Estimates, from a fitted model

the zinc rhenium nickel antimonide ZnReNi2Sb2 possesses an ML-estimated shear modulus of 54 gigapascals.